Crystal	Method	Remark	Result
Ba0.5Sr0.5TiO3/Sr0.5Ca0.5Sn0.25Ti0.75O3 on KPaO3(001)	an ML model of a dielectric-dependent hybrid+SOC	this method failed a lab check	valence band offset (Ba0.5Sr0.5TiO3 relative to Sr0.5Ca0.5Sn0.25Ti0.75O3) 0.38 eV
YGaxSc1−xO3 (x = 0.25)/LaAlxY1−xO3 (x = 0.5) heterojunction on YInO3(001)	an ML model of a dielectric-dependent hybrid+SOC	this method failed a lab check	valence band offset (YGa0.25Sc0.75O3 relative to LaAl0.5Y0.5O3) 0.03 eV
LaIn0.5Y0.5O3/PbZr0.25Sn0.75O3 on KNbO3(001)	an ML model of a dielectric-dependent hybrid+SOC	this method failed a lab check	valence band offset (LaIn0.5Y0.5O3 relative to PbZr0.25Sn0.75O3) -0.52 eV
La0.5Bi0.5Ga0.5Y0.5O3/KTaxSb1−xO3 (x = 0.75) heterojunction on LaScO3(001)	an ML model of a dielectric-dependent hybrid+SOC	this method failed a lab check	valence band offset (La0.5Bi0.5Ga0.5Y0.5O3 relative to KTa0.75Sb0.25O3) 0.93 eV
β-Al0.25Ga1.75O3/β-Ga2O3 on β-Al1.25In0.5Ga0.25O3(010)	an ML model of a dielectric-dependent hybrid+SOC	this method failed a lab check	valence band offset (β-Al0.25Ga1.75O3 relative to β-Ga2O3) 0.03 eV
calcium hafnate/LaAlxSc1−xO3 (x = 0.25) heterojunction on BaSnO3(001)	an ML model of a dielectric-dependent hybrid+SOC	this method failed a lab check	valence band offset (CaHfO3 relative to LaAl0.25Sc0.75O3) -0.48 eV
β-(AlxIn1−x)2O3 (x = 0.125)/β-(AlxGa1−x)2O3 (x = 0.375) heterojunction on β-Al0.75In0.5Ga0.75O3(001)	an ML model of a dielectric-dependent hybrid+SOC	this method failed a lab check	valence band offset (β-Al0.25In1.75O3 relative to β-Al0.75Ga1.25O3) 0.37 eV
sodium tantalate/CaxPb1−xTiO3 (x = 0.5) heterojunction on LaAlO3(001)	an ML model of a dielectric-dependent hybrid+SOC	this method failed a lab check	valence band offset (NaTaO3 relative to Ca0.5Pb0.5TiO3) -1.92 eV
CaZrxHf1−xO3 (x = 0.5)/barium titanate heterojunction on KTaO3(001)	an ML model of a dielectric-dependent hybrid+SOC	this method failed a lab check	valence band offset (CaZr0.5Hf0.5O3 relative to BaTiO3) -0.78 eV
β-Al0.75In0.25GaO3/β-Al0.75In0.5Ga0.75O3 on β-Al0.5Ga1.5O3(−201)	an ML model of a dielectric-dependent hybrid+SOC	this method failed a lab check	valence band offset (β-Al0.75In0.25GaO3 relative to β-Al0.75In0.5Ga0.75O3) -0.26 eV
β-Al1.25In0.25Ga0.5O3/β-Al0.25Ga1.75O3 on β-Al0.25Ga1.75O3(001)	an ML model of a dielectric-dependent hybrid+SOC	this method failed a lab check	valence band offset (β-Al1.25In0.25Ga0.5O3 relative to β-Al0.25Ga1.75O3) -0.20 eV
LaAlO3/Ba0.5Sr0.5Zr0.75Sn0.25O3 on SrTiO3(001)	an ML model of a dielectric-dependent hybrid+SOC	this method failed a lab check	valence band offset (LaAlO3 relative to Ba0.5Sr0.5Zr0.75Sn0.25O3) 0.51 eV
strontium hafnate/BaxPb1−xHfO3 (x = 0.5) heterojunction on SrGeO3(001)	an ML model of a dielectric-dependent hybrid+SOC	this method failed a lab check	valence band offset (SrHfO3 relative to Ba0.5Pb0.5HfO3) -0.91 eV
barium zirconate/BaxPb1−xSnO3 (x = 0.5) heterojunction on Ba0.5Pb0.5HfO3(001)	an ML model of a dielectric-dependent hybrid+SOC	this method failed a lab check	valence band offset (BaZrO3 relative to Ba0.5Pb0.5SnO3) -0.22 eV
SrSnxGe1−xO3 (x = 0.75)/lead metastannate heterojunction on SrTiO3(001)	an ML model of a dielectric-dependent hybrid+SOC	this method failed a lab check	valence band offset (SrSn0.75Ge0.25O3 relative to PbSnO3) -1.10 eV
β-(AlxGa1−x)2O3 (x = 0.25)/β-Al0.25In0.25Ga1.5O3 heterojunction on β-In0.25Ga1.75O3(010)	an ML model of a dielectric-dependent hybrid+SOC	this method failed a lab check	valence band offset (β-Al0.5Ga1.5O3 relative to β-Al0.25In0.25Ga1.5O3) 0.07 eV
β-AlxIn1−xGaO3 (x = 0.5)/β-(AlxGa1−x)2O3 (x = 0.25) heterojunction on β-Al0.5In0.25Ga1.25O3(010)	an ML model of a dielectric-dependent hybrid+SOC	this method failed a lab check	valence band offset (β-Al0.5In0.5GaO3 relative to β-Al0.5Ga1.5O3) 0.13 eV
lead titanate/silver antimonate heterojunction on BaTiO3(001)	an ML model of a dielectric-dependent hybrid+SOC	this method failed a lab check	valence band offset (PbTiO3 relative to AgSbO3) 0.50 eV
lead titanate/SrxCa1−xHfO3 (x = 0.5) heterojunction on BiScO3(001)	an ML model of a dielectric-dependent hybrid+SOC	this method failed a lab check	valence band offset (PbTiO3 relative to Sr0.5Ca0.5HfO3) 1.57 eV
K0.5Na0.5Ta0.5Sb0.5O3/BaSnxTi1−xO3 (x = 0.25) heterojunction on PbZrO3(001)	an ML model of a dielectric-dependent hybrid+SOC	this method failed a lab check	valence band offset (K0.5Na0.5Ta0.5Sb0.5O3 relative to BaSn0.25Ti0.75O3) -0.32 eV
PbTixGe1−xO3 (x = 0.5)/lead titanate heterojunction on LaInO3(001)	an ML model of a dielectric-dependent hybrid+SOC	this method failed a lab check	valence band offset (PbTi0.5Ge0.5O3 relative to PbTiO3) -0.15 eV
PbHfxGe1−xO3 (x = 0.25)/NaxAg1−xSbO3 (x = 0.5) heterojunction on CaTiO3(001)	an ML model of a dielectric-dependent hybrid+SOC	this method failed a lab check	valence band offset (PbHf0.25Ge0.75O3 relative to Na0.5Ag0.5SbO3) 0.18 eV
LaAlxSc1−xO3 (x = 0.75)/SrxPb1−xZrO3 (x = 0.5) heterojunction on SrHf0.5Ti0.5O3(001)	an ML model of a dielectric-dependent hybrid+SOC	this method failed a lab check	valence band offset (LaAl0.75Sc0.25O3 relative to Sr0.5Pb0.5ZrO3) -0.89 eV
KTaxSb1−xO3 (x = 0.25)/Sr0.5Pb0.5Zr0.5Hf0.5O3 heterojunction on KNbO3(001)	an ML model of a dielectric-dependent hybrid+SOC	this method failed a lab check	valence band offset (KTa0.25Sb0.75O3 relative to Sr0.5Pb0.5Zr0.5Hf0.5O3) -1.49 eV